About these data: all values are estimated by a machine-learned model of the named method and are neither calculated nor measured. Some random noise has been added.

With exchange and correlation described by ML-estimated HSE06, the interstitial detachment energy (cost of moving the added interstitial far from the cluster, all species neutral) for diamond-cubic Ge (Fd-3m) containing Cl at an interstitial site attached to a dopant-vacancy complex of composition Be2V is about 4.6 eV.
With ML-estimated r2SCAN, the relaxed work of separation (cost per unit area of detaching the film, with the impurity on the more favourable face) for an overlayer of Nb(110) on Ti2N(111) with Cl at 4.7 atoms per nm² at the buried interface (remark: not checked against measurements) is 0.5 J m⁻².
Property: segregation energy (best interface site versus semiconductor bulk, negative values favour pile-up); system: Ni3Si on Ge(001) with the Bi_Ge substitutional defect at the interface (remark: an idealized interface); ML-estimated r2SCAN value: -1.46 eV.
What does ML-estimated HSE06 give for the stepwise interstitial binding energy of an interstitial O atom trapped by the vacancy-dopant cluster Be2V in diamond-cubic Ge (Fd-3m) (remark: all defects neutral)? about 2.89 eV.
If you need the binding energy of the complex (neutral pair from neutral constituents, isolated defects minus complex) for a pair made of substitutional chromium and substitutional zirconium (CrGe–ZrGe) in diamond-cubic germanium (Fd3̄m), ML-estimated HSE06 gives 1.4 eV.
For a system consisting of a Na_Ge-Cᵢ pair in zinc-blende SiGe (F4̄3m, ordered alloy structure), the ML-estimated HSE06 complex binding energy (> 0 is attractive) for neutral pair from neutral constituents is about 3.5 eV.
We report the ML-estimated HSE06 binding energy (positive if they attract) (between neutral defects) for the complex formed by Pt incorporated on the Si sublattice and Sr incorporated on the Si sublattice in zinc-blende SiGe (ordered alloy structure) as about 1.03 eV.
As for a layer of V(110) on a substrate of PbF2(111) with 6.7e14 atoms/cm² of Cl sandwiched between them (remark: not checked against measurements), the work of separation with ML-estimated r2SCAN comes out at about 0.3 J m⁻².
We report the ML-estimated r2SCAN segregation energy (minimum dopant energy over interface sites minus its energy within the semiconductor) for the Al-on-Si substitution at the buried interface of La3In-covered SiGe(110) (remark: an idealized interface) as -1.0 eV.
For the complex binding energy for neutral defects (energy cost of separating the pair) for a defect pair of interstitial tantalum and an arsenic-for-indium substitution in monoclinic InGaZnO₄ (No. 10, an ordered alloy), the ML-estimated HSE06 value is 3.46 eV.
We report the ML-estimated r2SCAN energy of segregation (dopant at the optimal interface site minus dopant in the semiconductor) for N occupying one Si site located at the SiGe(001)/NiGe boundary (remark: an idealized interface) as -1.3 eV.
At the ML-estimated HSE06 level, the pair binding energy (> 0 is attractive) for neutral pair from neutral constituents for the (Znᵢ–V_Ge) defect complex in diamond-cubic germanium is 3.8 eV.
We report the ML-estimated r2SCAN work of adhesion (energy per area to part the interface into relaxed surfaces, leaving the impurity where the energy is lower) for Zn(0001) deposited over 5.9e14 C atoms per square centimetre on C-terminated WC(0001) (remark: not checked against measurements) as 1.2 J m⁻².
According to ML-estimated r²SCAN+rVV10, the impurity-modified work of separation for the Ag(111)/Ta-terminated tungsten carbide-structured TaN(10-12) interface with Cl at 0.38 monolayer coverage (remark: this method has passed no lab check, and failed one on pairs that react) equals 0.4 J m⁻².
Checked the ML-estimated HSE06 attachment energy (one extra neutral interstitial joining a neutral cluster, positive if bound) for Pd at an interstitial site attached to a vacancy decorated with one Al on adjacent substitutional sites in elemental silicon (Si) and got 3.3 eV.
